Surrogate-model predictions

compound & space group & case & method & remark & result \\
\hline
hafnon (HfSiO4) & - & C on O's site next to Fe on Hf's site & ML-HSE06 & shallow levels aren't counted & -2/-3 ionization level above the VBM 4.81 eV \\
HfZrO4 & Pc & nearest-neighbour configuration of Al substituting for Hf and a single Re atom replacing Hf, an ordered alloy & ML-HSE06 & shallow levels aren't counted & location of ε(0/-1) above the valence band edge 3.92 eV \\
wurtzite ZnO & P63mc & complex of Mg in place of one Zn atom and a Nb atom occupying a Zn site & surrogate HSE06 & shallow levels aren't counted & +3/+2 level, VBM-referenced 1.51 eV \\
zinc-blende InP & - & K in place of one In atom next to a Li atom at an interstitial site & ML-HSE06 & shallow levels aren't counted & transition level for 0/-1 relative to the VBM 0.27 eV \\
monoclinic ZrO2 & P21/c & Cl on O's site next to interstitial Cu & ML-HSE06 & shallow levels aren't counted & +3/+2 charge-state transition energy above the VBM 2.06 eV \\
cubic BN & - & F_N-Mo_B pair & surrogate HSE06 & shallow levels aren't counted & transition level above valence band (+1/0) 3.85 eV \\
HfO2 & Pca21 & nearest-neighbor pair of substitutional tin on the hafnium sublattice and a Sc_Hf substitution & ML-estimated HSE06 & shallow levels aren't counted & 0/-1 ionization level above the VBM 0.74 eV \\
wurtzite BeO & P63mc & N on O's site next to Nb on Be's site & estimated HSE06 & shallow levels aren't counted & 0/-1 ionization level above the VBM 7.73 eV \\
α-Al2O3 & R-3c & 1NN complex of substitutional Cd on the Al site with one Te atom in place of a host O atom & ML-HSE06 & shallow levels aren't counted & thermodynamic 0/-1 level above the valence band 2.82 eV \\
diamond & - & nearest-neighbour configuration of the F_C substitutional defect and Al substituting for C & estimated HSE06 & shallow levels aren't counted & transition level for +2/+1 relative to the VBM 0.34 eV \\
beta-Ga2O3 & C2/m & Ga occupying one O site next to a single F atom replacing O & estimated HSE06 & shallow levels aren't counted & E(+2/+1) − E_VBM 2.67 eV \\
sinoite (Si2N2O) & - & substitutional Sn on the Si site with Be on the Si sublattice as its nearest neighbour & ML-estimated HSE06 & shallow levels aren't counted & energy of the 0/-1 transition above the valence band top 1.16 eV \\